Estimates, from a fitted model

For each compound: ML-estimated band gap [electron volts]; ML-estimated volume per atom [Å³]; ML-estimated bulk modulus [gigapascals]; ML-estimated highest phonon frequency [cm⁻¹]; ML-estimated Debye characteristic temperature [K]
CdSe0.73S0.27 = 1.86, 27.2, 55, 270, 190
RbAlSe2 = 3.53, 30.7, 19.1, 411, 162
V0.1Ti0.9O2 = 2.80, 10.71, 202, 843, 683
HgAg2SnS4 = 1.38, 24.3, 49.3, 351, 183
CsAu0.8Ga0.2 = 1.59, 38.7, 16.3, 114, 108
TiO0.4Se1.6 = 0.19, 20.2, 39.9, 497, 235
LiGa(SnSe3)2 = 2.13, 26.8, 27.5, 357, 199
Na3TlS3 = 2.13, 24.4, 22.2, 338, 210
Ge0.95Se0.3S0.7 = 1.46, 21.2, 38.0, 309, 250
La2Mn2Cu2S2O5 = 1.40, 14.53, 96, 557, 335
Cs0.75Tl1.25InGaSe4 = 2.01, 30.4, 20.1, 278, 143
Mg0.89Zn0.11O = 6.70, 9.37, 160, 595, 840
InHg4As1.54Br4.46 = 2.10, 29.7, 22.6, 245, 121
AgCa2As2O10 = 2.58, 13.91, 65, 894, 342
Hg3Bi2(SeCl4)2 = 3.09, 27.3, 24.2, 291, 134
HoCsCdSe3 = 2.53, 30.9, 25.2, 211, 164